Estimates from a network trained on simulations for materials that may not exist

MoSi$_2$(001) (I4/mmm) on top of ZrS$_3$(001) (P2$_1$/m) | ML-r2SCAN+rVV10 | shortest distance across: 2.28 Å
BaSrSiSe4 (P21/m) | ML-r2SCAN+rVV10 | isochoric specific heat at 298 K: 0.289 J/(g K)
Ca3MgFe4B4O16 (R-3c) | ML-r2SCAN+U+rVV10 | largest atomic moment: 4.0 μB
cubic SnCuYb (F$\bar{4}$3m) | ML-r2SCAN (remark: probably metallic, and in good metals electrons carry most of the heat) | minimum lattice thermal conductivity: 0.559 W/(m K)
tetragonal Ga$_2$NbHf (P4/mmm) | ML-r2SCAN | reflectance (550 nm): 46.5 %
CoAg7O12 (P1) | ML-r2SCAN+U and HSE06 | highest polar longitudinal frequency: 648 cm-1
tetragonal Pt$_3$IrSc$_4$ (P4/mmm) | ML-r2SCAN | interband ε2 (0.75 eV): 21.9
trigonal IrAgBaF$_6$ (P$\bar{3}$1c) | ML-r2SCAN shifted to the HSE06 gap + spin-orbit coupling | birefringence at 589 nm: 0.027